Task: estimate the ML-DFT-HSE06 result for a-S-Sb-Si (22 at.% Sb and 22 at.% Si, balance S) (remark: a learned potential made the glass).
Answer: predicted bandgap without tail states 2.71 eV

Q: What does ML-DFT-r2SCAN give for amorphous silicon lanthanum scandium oxide (Si0.6La0.38Sc0.02O1.8) (remark: a learned potential made the glass)?
A: The predicted bandgap with tail states is 4.57 eV.

Task: estimate the ML-r2SCAN+D3 result for amorphous Ge14Te86 (remark: a learned potential made the glass).
Answer: predicted bandgap without tail states 0.91 eV

Q: What does ML-DFT-HSE06 give for amorphous Se40Ta39Y21 oxide (remark: a learned potential made the glass)?
A: The predicted bandgap with tail states is 4.47 eV.

Task: estimate the ML-DFT-r2SCAN result for a-SiTaAlON (24.7 at.% Si, 7.4 at.% Ta, 1.3 at.% Al, 59.9 at.% O and 6.7 at.% N) (remark: a learned potential made the glass).
Answer: predicted bandgap with tail states 3.00 eV

Q: What does ML-r2SCAN+D3 give for a-Se-As-Ge (29 at.% As and 11 at.% Ge, balance Se) (remark: a learned potential made the glass)?
A: The predicted bandgap without tail states is 1.76 eV.

Q: What does ML-DFT-r2SCAN give for amorphous silicon aluminum lanthanum oxide (Si0.71Al0.24La0.05O1.855) (remark: a learned potential made the glass)?
A: The predicted bandgap with tail states is 4.47 eV.

Task: estimate the ML-DFT-HSE06 result for a-GeAlTiON (32.1 at.% Ge, 3.4 at.% Al, 1.9 at.% Ti, 42 at.% O and 20.7 at.% N) (remark: a learned potential made the glass).
Answer: predicted bandgap with tail states 3.39 eV

Task: estimate the ML-r2SCAN+D3 result for a-Te-Se (22 at.% Se, balance Te) (remark: a learned potential made the glass).
Answer: predicted bandgap without tail states 0.87 eV

Q: What does ML-DFT-HSE06 give for a-S-Ge-Si (26 at.% Ge and 18 at.% Si, balance S) (remark: a learned potential made the glass)?
A: The predicted bandgap without tail states is 2.64 eV.

Task: estimate the ML-r2SCAN+D3 result for a-Te-Si-Ga (34 at.% Si and 14 at.% Ga, balance Te) (remark: a learned potential made the glass).
Answer: predicted bandgap without tail states 1.34 eV

Task: estimate the ML-DFT-HSE06 result for a-Se-Ge-Sb (16 at.% Ge and 13 at.% Sb, balance Se) (remark: a learned potential made the glass).
Answer: predicted bandgap without tail states 2.10 eV

Q: What does ML-DFT-HSE06 give for amorphous Ge24Si15Se61 (remark: a learned potential made the glass)?
A: The predicted bandgap without tail states is 2.39 eV.

Task: estimate the ML-DFT-r2SCAN result for amorphous aluminum scandium silicon oxide (Al0.41Sc0.35Si0.24O1.62) (remark: a learned potential made the glass).
Answer: predicted bandgap with tail states 4.24 eV

Task: estimate the ML-DFT-HSE06 result for a-SiYAlON (30.2 at.% Si, 6.4 at.% Y, 1.1 at.% Al, 43.6 at.% O and 18.7 at.% N) (remark: a learned potential made the glass).
Answer: predicted bandgap with tail states 4.62 eV

Q: What does ML-r2SCAN+D3 give for amorphous Sb30Te70 (remark: a learned potential made the glass)?
A: The predicted bandgap without tail states is 0.86 eV.